Calculated results with some random noise added

bixbyite In2O3 in Ia-3, Zr on In's site next to a vacancy of O by approximate hybrid DFT (HSE06) => binding energy E_b (> 0 is attractive) for E_F at midgap -0.82 eV
4H-SiC in P63mc, N on C's site next to S on C's site by approximate hybrid DFT (HSE06) => binding energy E_b (> 0 is attractive) for N_{C}^+ + S_{C}^0 + e⁻ → (N_{C}-S_{C})^0 0.91 eV
monoclinic gallia, Be dopant on a Ga site next to a Fe dopant on a Ga site by approximate hybrid DFT (HSE06) => binding energy E_b (> 0 is attractive) for Be_{Ga}^0 + Fe_{Ga}^+ → (Be_{Ga}-Fe_{Ga})^+ 0.36 eV
cubic scandium(III) oxide in Ia-3, Mg dopant on a Sc site next to a missing Sc atom by approximate hybrid DFT (HSE06) (remark: Mg_Sc–v_Sc(-4) may not be converged) => binding energy E_b (> 0 is attractive) for E_F at the CBM -0.86 eV
monoclinic hafnium dioxide, N interstitial next to the N interstitial by approximate hybrid DFT (HSE06) (remark: N_i can rearrange into a lower defect) => binding energy E_b (> 0 is attractive) for N_{i}^- + N_{i}^- → (N_{i}-N_{i})^2- 1.48 eV
m-zirconium oxide, F dopant on an O site next to a Ti dopant on a Zr site by approximate hybrid DFT (HSE06) => binding energy E_b (> 0 is attractive) for neutral pair from neutral constituents 1.64 eV
tetragonal strontium titanium oxide, La dopant on a Sr site next to a missing O atom by approximate hybrid DFT (HSE06) (remark: sensitive to the host's soft mode; the perfect host can distort, which the reference lacks) => binding energy E_b (> 0 is attractive) for La_{Sr}^+ + v_{O}^2+ → (La_{Sr}-v_{O})^3+ 0.37 eV
cubic Y2O3 in Ia-3, Ca on Y's site next to F on O's site by approximate hybrid DFT (HSE06) => binding energy E_b (> 0 is attractive) for E_F at the CBM -0.45 eV
wurtzite zinc(II) oxide in P6_3mc, Ga dopant on a Zn site next to an In dopant on a Zn site by approximate hybrid DFT (HSE06) => binding energy E_b (> 0 is attractive) for Ga_{Zn}^+ + In_{Zn}^+ → (Ga_{Zn}-In_{Zn})^2+ -0.53 eV
rutile germanium oxide, As dopant on a Ge site next to a F dopant on an O site by approximate hybrid DFT (HSE06) => binding energy E_b (> 0 is attractive) for As_{Ge}^+ + F_{O}^+ → (As_{Ge}-F_{O})^2+ -0.62 eV
HfZrO4 in Pc, F on O's site next to Sc on Hf's site, an ordered alloy by approximate hybrid DFT (HSE06) => binding energy E_b (> 0 is attractive) for F_{O}^+ + Sc_{Hf}^0 → (F_{O}-Sc_{Hf})^+ 0.29 eV
wurtzite GaN in P63mc, Si on Ga's site next to a vacancy of N by approximate hybrid DFT (HSE06) => binding energy E_b (> 0 is attractive) for Si_{Ga}^+ + v_{N}^0 → (Si_{Ga}-v_{N})^+ -0.45 eV
cubic boron monoarsenide in F-43m, C dopant on an As site next to a Si dopant on an As site by approximate hybrid DFT (HSE06) => binding energy E_b (> 0 is attractive) for E_F at midgap -0.39 eV
diamond cubic Si in Fd-3m, C on Si's site next to interstitial Cl by approximate hybrid DFT (HSE06) (remark: the host may rearrange around C_Si–Cl_i(0)) => binding energy E_b (> 0 is attractive) for C_{Si}^0 + Cl_{i}^0 → (C_{Si}-Cl_{i})^0 1.02 eV
2H-tungsten disulphide, Cl dopant on a S site next to a Ta dopant on a W site by approximate hybrid DFT (HSE06) => binding energy E_b (> 0 is attractive) for E_F at the VBM 0.86 eV
hafnon (hafnium orthosilicate), La dopant on a Hf site next to a missing O atom by approximate hybrid DFT (HSE06) => binding energy E_b (> 0 is attractive) for neutral pair from neutral constituents 3.48 eV
β-Si3N4 in P63/m, Ge on Si's site next to Ti on Si's site by approximate hybrid DFT (HSE06) (remark: Ge_Si–Ti_Si(-3) has rearranged away from the named sites; some electrons of Ge_Si–Ti_Si(-3) may be the host's own) => binding energy E_b (> 0 is attractive) for Ge_{Si}^2- + Ti_{Si}^- → (Ge_{Si}-Ti_{Si})^3- -0.46 eV
cubic calcium difluoride, Na dopant on a Ca site next to a missing F atom by approximate hybrid DFT (HSE06) => binding energy E_b (> 0 is attractive) for Na_{Ca}^0 + v_{F}^+ → (Na_{Ca}-v_{F})^+ -0.01 eV
C (carbon) in Fd-3m, S substitutional next to a S substitutional by approximate hybrid DFT (HSE06) => binding energy E_b (> 0 is attractive) for S_{C}^0 + S_{C}^+ → (S_{C}-S_{C})^+ 1.27 eV
InGaZnO4 (indium gallium zinc oxide) in P2/m, Zn-on-Ga antisite defect next to the H interstitial, ordered mixed crystal by approximate hybrid DFT (HSE06) => binding energy E_b (> 0 is attractive) for neutral pair from neutral constituents 2.82 eV
zinc-blende SiGe, P dopant on a Ge site next to the H interstitial, ordered mixed crystal by approximate hybrid DFT (HSE06) => binding energy E_b (> 0 is attractive) for E_F at the VBM 0.15 eV
rock-salt magnesia, N dopant on an O site next to a Sc dopant on a Mg site by approximate hybrid DFT (HSE06) => binding energy E_b (> 0 is attractive) for N_{O}^+ + Sc_{Mg}^+ → (N_{O}-Sc_{Mg})^2+ -0.46 eV
hexagonal lanthanum(III) oxide in P-3m1, Si dopant on a La site next to a Zr dopant on a La site by approximate hybrid DFT (HSE06) (remark: the host may rearrange around Si_La–Zr_La(-2)) => binding energy E_b (> 0 is attractive) for Si_{La}^- + Zr_{La}^- → (Si_{La}-Zr_{La})^2- 0.91 eV
zinc-blende cadmium(II) telluride, I dopant on a Te site next to a missing Cd atom by approximate hybrid DFT (HSE06) => binding energy E_b (> 0 is attractive) for neutral pair from neutral constituents 1.38 eV